A fitted model's guesses for materials that may not exist:

ML-r²SCAN with HSE06's shift run on amorphous Ge43Ga21Te36 (remark: a learned potential made the glass; this method failed a lab check) finished: predicted Tauc optical gap = 0.60 eV
ML-r²SCAN with HSE06's shift run on amorphous P0.51Ti0.45B0.04O1.049N0.791 (remark: a learned potential made the glass; this method failed a lab check) finished: predicted Tauc optical gap = 3.27 eV
ML-r²SCAN with HSE06's shift run on amorphous Ge14Sb13Se73 (remark: a learned potential made the glass; this method failed a lab check) finished: predicted Tauc optical gap = 1.49 eV
ML-r²SCAN with HSE06's shift run on amorphous Hf0.54Al0.46O0.576N0.796 (remark: a learned potential made the glass; this method failed a lab check) finished: predicted Tauc optical gap = 3.48 eV
ML-r²SCAN with HSE06's shift run on amorphous Y55Te24Se21 (remark: a learned potential made the glass; this method failed a lab check) finished: predicted Tauc optical gap = 2.35 eV
ML-r²SCAN with HSE06's shift run on amorphous Si58Sb12Se30 (remark: a learned potential made the glass; this method failed a lab check) finished: predicted Tauc optical gap = 1.23 eV
ML-r²SCAN with HSE06's shift run on amorphous S51Ga24Zr20In5 oxide (remark: a learned potential made the glass; this method failed a lab check) finished: predicted Tauc optical gap = 5.47 eV
ML-r²SCAN with HSE06's shift run on amorphous Ge21Sb40S39 (remark: a learned potential made the glass; this method failed a lab check) finished: predicted Tauc optical gap = 0.57 eV
ML-r²SCAN with HSE06's shift run on amorphous Sn59Sr29In12 oxide (remark: a learned potential made the glass; this method failed a lab check) finished: predicted Tauc optical gap = 2.75 eV
ML-r²SCAN with HSE06's shift run on amorphous As21Ge32Te47 (remark: a learned potential made the glass; this method failed a lab check) finished: predicted Tauc optical gap = 0.53 eV
ML-r²SCAN with HSE06's shift run on amorphous Zr0.92Y0.08O0.94N0.68 (remark: a learned potential made the glass; this method failed a lab check) finished: predicted Tauc optical gap = 3.12 eV
ML-r²SCAN with HSE06's shift run on amorphous Si69Hf19Sn12 oxide (remark: a learned potential made the glass; this method failed a lab check) finished: predicted Tauc optical gap = 5.28 eV
ML-r²SCAN with HSE06's shift run on amorphous 29.5Al2O3·36.2HfO2·29.5MgO·4.7Y2O3 (remark: a learned potential made the glass; this method failed a lab check) finished: predicted Tauc optical gap = 5.76 eV
ML-r²SCAN with HSE06's shift run on amorphous Al82Si11Ti7 oxynitride with 26% N (remark: a learned potential made the glass; this method failed a lab check) finished: predicted Tauc optical gap = 3.89 eV
ML-r²SCAN with HSE06's shift run on amorphous Ta46S36Se18 (remark: a learned potential made the glass; this method failed a lab check) finished: predicted Tauc optical gap = 2.46 eV
ML-r²SCAN with HSE06's shift run on amorphous 75.5Ta2O5·13.2Nb2O5·11.3SiO2 (remark: a learned potential made the glass; this method failed a lab check) finished: predicted Tauc optical gap = 4.52 eV